These calculated values have been blurred a little, so none is exact

{"compound": "zinc-blende ZnSe", "space_group": "F-43m", "system": "Al on Zn's site next to a vacancy of Se", "method": "approximate HSE", "binding energy of the complex (isolated defects minus complex) for Al(Zn)[+] + V(Se)[0] -> (Al(Zn)–V(Se))[+] [eV]": -0.42}
{"compound": "α-quartz GeO2", "space_group": "P3121", "system": "vacancy-yttrium pair (VO–YGe)", "method": "approximate HSE", "remark": "Y_Ge can rearrange into a lower defect", "binding energy of the complex (isolated defects minus complex) for Y(Ge)[-] + V(O)[2+] -> (Y(Ge)–V(O))[+] [eV]": 2.72}
{"compound": "β-Si3N4", "space_group": "P63/m", "system": "vacancy of Si next to interstitial H", "method": "approximate HSE", "remark": "v_Si can rearrange into a lower defect", "binding energy of the complex (isolated defects minus complex) for Fermi level in the middle of the gap [eV]": 4.41}
{"compound": "zinc-blende ZnS", "system": "chlorine-silver pair (ClS–AgZn)", "method": "approximate HSE", "binding energy of the complex (isolated defects minus complex) for Ag(Zn)[-] + Cl(S)[+] -> (Ag(Zn)–Cl(S))[0] [eV]": 0.7}
{"compound": "wurtzite ZnO", "space_group": "P63mc", "system": "S on O's site next to a vacancy of Zn", "method": "approximate HSE", "remark": "S_O–v_Zn can rearrange into a lower defect", "binding energy of the complex (isolated defects minus complex) for S(O)[0] + V(Zn)[2-] -> (S(O)–V(Zn))[2-] [eV]": 0.6}
{"compound": "zinc-blende CdTe", "space_group": "F-43m", "system": "Cl on Te's site next to a vacancy of Te", "method": "approximate HSE", "remark": "the host may rearrange around Cl_Te–v_Te(-1)", "binding energy of the complex (isolated defects minus complex) for Fermi level at the conduction band minimum [eV]": 0.56}
{"compound": "α-Al2O3", "space_group": "R-3c", "system": "C on Al's site next to La on Al's site", "method": "approximate HSE", "binding energy of the complex (isolated defects minus complex) for C(Al)[+] + La(Al)[+] -> (C(Al)–La(Al))[2+] [eV]": 0.91}
{"compound": "β-Ga2O3", "system": "zinc-nitrogen pair (ZnGa–NO)", "method": "approximate HSE", "remark": "N_O–Zn_Ga(+6) is lower with its parts further apart; N_O–Zn_Ga(+6) may not be converged", "binding energy of the complex (isolated defects minus complex) for N(O)[4+] + Zn(Ga)[+] + h⁺ -> (N(O)–Zn(Ga))[6+] [eV]": 0.91}
{"compound": "cubic Sc2O3", "system": "zirconium-nitrogen pair (ZrSc–NO)", "method": "approximate HSE", "binding energy of the complex (isolated defects minus complex) for N(O)[-] + Zr(Sc)[-] -> (N(O)–Zr(Sc))[2-] [eV]": -0.11}
{"compound": "CuAu-I ordered In0.5Ga0.5As", "space_group": "P-4m2", "system": "vacancy-silicon pair (VIn–SiGa), modeled as an ordered alloy", "method": "approximate HSE", "remark": "Si_Ga–v_In can rearrange into a lower defect; v_In can rearrange into a lower defect", "binding energy of the complex (isolated defects minus complex) for Si(Ga)[+] + V(In)[-] -> (Si(Ga)–V(In))[0] [eV]": 0.96}
{"compound": "monoclinic ZrO2", "space_group": "P21/c", "system": "gallium-aluminum pair (GaZr–AlZr)", "method": "approximate HSE", "binding energy of the complex (isolated defects minus complex) for Fermi level at the conduction band minimum [eV]": 0.05}
{"compound": "4H-SiC", "system": "hydrogen-gallium pair (H(i)–Ga(Si))", "method": "approximate HSE", "binding energy of the complex (isolated defects minus complex) for Fermi level at the valence band maximum [eV]": 1.14}
{"compound": "cubic BN", "space_group": "F-43m", "system": "oxygen-carbon pair (ON–CB)", "method": "approximate HSE", "binding energy of the complex (isolated defects minus complex) for C(B)[-] + O(N)[+] -> (C(B)–O(N))[0] [eV]": 3.05}
{"compound": "GaP", "system": "phosphorus–gallium divacancy (VP–VGa)", "method": "approximate HSE", "remark": "v_Ga can rearrange into a lower defect; v_P can rearrange into a lower defect", "binding energy of the complex (isolated defects minus complex) for V(Ga)[3-] + V(P)[+] -> (V(Ga)–V(P))[2-] [eV]": 2.29}
{"compound": "wurtzite GaN", "space_group": "P63mc", "system": "C on Ga's site next to Mn on Ga's site", "method": "approximate HSE", "binding energy of the complex (isolated defects minus complex) for C(Ga)[+] + Mn(Ga)[+] -> (C(Ga)–Mn(Ga))[2+] [eV]": 0.08}
{"compound": "hexagonal La2O3", "space_group": "P-3m1", "system": "vacancy-strontium pair (VLa–SrLa)", "method": "approximate HSE", "remark": "the host may rearrange around Sr_La–v_La(0); the host may rearrange around v_La(0)", "binding energy of the complex (isolated defects minus complex) for neutral pair from neutral constituents [eV]": 1.22}
{"compound": "zinc-blende AlAs", "space_group": "F-43m", "system": "Be on Al's site next to Be on Al's site", "method": "approximate HSE", "binding energy of the complex (isolated defects minus complex) for Be(Al)[-] + Be(Al)[-] + h⁺ -> (Be(Al)–Be(Al))[-] [eV]": 0.12}
{"compound": "InP", "system": "phosphorus–indium divacancy (VP–VIn)", "method": "approximate HSE", "remark": "v_In(0) can rearrange into a lower defect; the host may rearrange around v_In(0); v_In can rearrange into a lower defect", "binding energy of the complex (isolated defects minus complex) for neutral pair from neutral constituents [eV]": 2.75}
{"compound": "monoclinic HfO2", "space_group": "P21/c", "system": "aluminum-aluminum pair (AlHf–AlHf)", "method": "approximate HSE", "binding energy of the complex (isolated defects minus complex) for Al(Hf)[0] + Al(Hf)[0] -> (Al(Hf)–Al(Hf))[0] [eV]": 2.11}
{"compound": "alpha-quartz SiO2", "system": "germanium-arsenic pair (GeSi–AsSi)", "method": "approximate HSE", "binding energy of the complex (isolated defects minus complex) for neutral pair from neutral constituents [eV]": 0.54}
{"compound": "wurtzite AlN", "space_group": "P63mc", "system": "Zn on Al's site next to Zn on Al's site", "method": "approximate HSE", "binding energy of the complex (isolated defects minus complex) for Fermi level at the valence band maximum [eV]": 0.23}
{"compound": "cubic diamond (C)", "system": "magnesium-beryllium pair (MgC–BeC)", "method": "approximate HSE", "binding energy of the complex (isolated defects minus complex) for neutral pair from neutral constituents [eV]": 6.46}
{"compound": "rhombohedral LaAlO3", "space_group": "R-3c", "system": "F on O's site next to a vacancy of La", "method": "approximate HSE", "binding energy of the complex (isolated defects minus complex) for F(O)[+] + V(La)[2-] -> (F(O)–V(La))[-] [eV]": 0.56}
{"compound": "zinc-blende SiGe", "space_group": "F-43m", "system": "As on Si's site next to As on Si's site, an ordered alloy", "method": "approximate HSE", "remark": "As_Si–As_Si can rearrange into a lower defect", "binding energy of the complex (isolated defects minus complex) for neutral pair from neutral constituents [eV]": -0.16}
{"compound": "diamond cubic Si", "space_group": "Fd-3m", "system": "Se on Si's site next to Te on Si's site", "method": "approximate HSE", "binding energy of the complex (isolated defects minus complex) for Fermi level in the middle of the gap [eV]": 1.44}
{"compound": "monoclinic ZnGaInO4", "space_group": "P2/m", "system": "fluorine-nitrogen pair (F(i)–N(O)), modeled as an ordered alloy", "method": "approximate HSE", "remark": "N_O–F_i can rearrange into a lower defect; F_i can rearrange into a lower defect", "binding energy of the complex (isolated defects minus complex) for Fermi level at the conduction band minimum [eV]": -0.62}
{"compound": "cubic CaF2", "space_group": "Fm-3m", "system": "yttrium-lanthanum pair (YCa–LaCa)", "method": "approximate HSE", "binding energy of the complex (isolated defects minus complex) for La(Ca)[0] + Y(Ca)[+] -> (La(Ca)–Y(Ca))[+] [eV]": 0.39}
{"compound": "HfZrO4", "space_group": "Pc", "system": "W on Hf's site next to a vacancy of Hf, an ordered alloy", "method": "approximate HSE", "remark": "W_Hf–v_Hf(-5) may not be converged; W_Hf–v_Hf can rearrange into a lower defect; v_Hf can rearrange into a lower defect; a level of W_Hf–v_Hf may be missing", "binding energy of the complex (isolated defects minus complex) for W(Hf)[-] + V(Hf)[4-] -> (W(Hf)–V(Hf))[5-] [eV]": -0.26}
{"compound": "2H-WSe2", "system": "hydrogen-chlorine pair (H(i)–Cl(Se))", "method": "approximate HSE", "binding energy of the complex (isolated defects minus complex) for neutral pair from neutral constituents [eV]": 0.63}
{"compound": "tetragonal SrTiO3", "space_group": "I4/mcm", "system": "La on Sr's site next to a vacancy of Sr", "method": "approximate HSE", "remark": "sensitive to the host's soft mode; the perfect host can distort, which the reference lacks", "binding energy of the complex (isolated defects minus complex) for Fermi level in the middle of the gap [eV]": -0.47}